Machine-learning estimates, not calculations

| Formula | Space group | System | Theory | Remark | Result |
|---|---|---|---|---|---|
| monoclinic HfO2 | P21/c | complex of Ag at a Hf site and a Mg_Hf substitution | ML-HSE06 | - | binding energy (positive if they attract) (Fermi level at the conduction band's bottom) -0.99 eV |
| wurtzite GaN | - | N at an interstitial site directly beside La at a site normally held by Ga | ML-estimated HSE06 | shallow levels aren't counted | ε(+3/+2) above the valence band maximum 0.39 eV |
| α-Al2O3 | - | W atom occupying an Al site paired with Y in place of one Al atom | estimated HSE06 | - | energy released by the reaction W_Al(+1) + Y_Al(0) → W_Al–Y_Al(+1) 0.14 eV |
| α-quartz SiO2 | P3221 | As_Si-Li_Si pair | ML-predicted HSE06 | shallow levels aren't counted | -1/-2 level relative to the VBM 3.35 eV |
| anatase TiO2 | - | one Be atom in an interstitial position directly beside one Na atom in an interstitial position | ML-predicted HSE06 | - | binding energy of the +3 complex -0.12 eV |
| bulk 2H-WS2 | - | B_W-Mo_W complex | estimated HSE06 | - | energy gain upon B_W(-3) + Mo_W(0) → B_W–Mo_W(-3) -0.18 eV |
| zinc-blende ZnTe | - | complex of Sb substituting for Zn and a single Cl atom replacing Te at nearest-neighbour separation | ML-predicted HSE06 | - | binding energy of the complex formed via Cl_Te(+1) + Sb_Zn(0) → Cl_Te–Sb_Zn(+1) 0.63 eV |
| 4H-SiC | P63mc | Sc substituting for Si beside an In atom occupying a C site | ML-predicted HSE06 | - | fixed-charge binding energy for In_C(-1) + Sc_Si(-1) → In_C–Sc_Si(-2) -0.5 eV |
| monoclinic ZrO2 | - | nearest-neighbor pair of a Na_i interstitial and interstitial F | ML-estimated HSE06 | - | complex binding energy for total charge 0 0.64 eV |
| GeO2 | P42/mnm | -1 state of interstitial B atoms, rutile | ML-predicted HSE06 | - | migration barrier 1.59 eV |
| HfZrO4 | Pc | interstitial Li beside F substituting for O, an ordered alloy | estimated HSE06 | - | E_B (neutral) 0.53 eV |
| AlN | - | Be_int, q = 0, wurtzite | ML-estimated r2SCAN | - | migration barrier 1.4 eV |
| zinc-blende ZnSe | - | complex of one Re atom in place of a host Zn atom and Ga occupying one Zn site at nearest-neighbour separation | ML-estimated HSE06 | shallow levels aren't counted | ε(+1/0) above the valence band maximum 2 eV |
| α-BeO | - | substitutional Si on the Be site directly beside the V_O defect | estimated HSE06 | - | pair binding energy for a Fermi level at mid-gap 1.57 eV |
| c-BN | - | nearest-neighbour pair of Zn occupying one B site and H at an interstitial site | ML-HSE06 | - | binding energy (positive if they attract) (Zn_B(-1) + H_i(-1) → Zn_B–H_i(-2)) -0.23 eV |
| zinc-blende SiGe | - | single Mg atom replacing Si paired with a single N atom replacing Ge at nearest-neighbour distance, an ordered alloy | surrogate HSE06 | - | binding energy for E_F pinned at mid-gap 1.98 eV |
| zinc-blende CdTe | - | substitutional P on the Te site with Sr on the Cd sublattice as its nearest neighbour | estimated HSE06 | shallow levels aren't counted | +1/-1 ionization level above the VBM 0.21 eV |
| diamond-cubic Ge | Fd-3m | B substituting for Ge as a nearest neighbour of N at an interstitial site | estimated HSE06 | shallow levels aren't counted | 0/-1 level, VBM-referenced 0.69 eV |
| beta-Ga2O3 | - | 1NN complex of Ta on the Ga sublattice with Co at an interstitial site | ML-predicted HSE06 | - | stabilization energy of the pair in Ta_Ga(0) + Co_i(+1) → Ta_Ga–Co_i(+1) 0.18 eV |
| zinc-blende GaAs | F-43m | C-on-As substitution in the first coordination shell of a single In atom replacing Ga | ML-estimated HSE06 | - | binding energy (attraction positive) for C_As(-1) + In_Ga(0) → C_As–In_Ga(-1) 0.07 eV |
| cubic GaP | - | extra, interstitial F atom beside substitutional Si on the Ga sublattice | surrogate HSE06 | shallow levels aren't counted | transition level above valence band (+2/0) 0.02 eV |
| InP | - | Al interstitial carrying total charge +1, zinc-blende | ML-estimated HSE06 | - | diffusion barrier 1.13 eV |
| hexagonal La2O3 | - | Re substituting for La adjacent to an interstitial Li atom | ML-HSE06 | shallow levels aren't counted | thermodynamic charge transition level (+3/+2) from the valence band 3.09 eV |
| ordered crystalline IGZO | - | interstitial vanadium diffusion, doubly positive | ML-predicted DFT-r2SCAN | - | migration barrier 1.16 eV |
| alpha-SnO | P4/nmm | K on Sn's site next to P on O's site | surrogate HSE06 | - | binding energy with the Fermi level at the valence band's top 0.88 eV |
| bulk 2H-WSe2 | - | S interstitial [-2] | surrogate HSE06 | - | kinetic barrier to long-range diffusion 1.47 eV |
| NiSi | Pnma | Fe_Ni + V_Ni complex, orthorhombic | surrogate r2SCAN | - | rate-limiting migration barrier 2.59 eV |
| C | Fd-3m | interstitially diffusing As with charge 0, diamond-cubic | ML-r2SCAN | - | rate-limiting migration barrier 4.16 eV |
| bixbyite In2O3 | - | Y on the In site paired with Zn substituting for In | ML-estimated HSE06 | - | pair binding energy (Y_In(0) + Zn_In(0) → Y_In–Zn_In(0)) 0.16 eV |
| AlAs | F-43m | Mo migration by the interstitial mechanism, zinc-blende, charge +2 | estimated r2SCAN | - | migration barrier 1.43 eV |
| fluorite CaF2 | - | substitutional Ga on the F sublattice diffusing with a F vacancy in charge state -1 | ML-predicted r2SCAN | - | migration barrier 2.45 eV |
| tetragonal rutile SnO2 | - | interstitial Na and an interstitial Be atom side by side | ML-estimated HSE06 | - | energy gain upon Be_i(+2) + Na_i(+1) → Be_i–Na_i(+3) -0.57 eV |